Surrogate-model predictions

| Crystal | Functional | Remark | Work of separation [J/m²] |
|---|---|---|---|
| Nb3Ge (111) (Pm-3n)/Cr2AlC (0001) (P63/mmc) interface | surrogate r²SCAN+rVV10 | - | 4.3 |
| CuAl2 (101) (I4/mcm)/V3B2 (110) (P4/mbm) interface | surrogate r²SCAN+rVV10 | - | 4 |
| InBi (001) (P4/nmm)/TaTe4 (100) (P4/mcc) interface | surrogate r²SCAN+rVV10 | - | 0.4 |
| R-3m SrSn2As2(0001) on Fm-3m BaF2(110) | surrogate r²SCAN+rVV10 | this method failed a lab check: work of separation | 0.2 |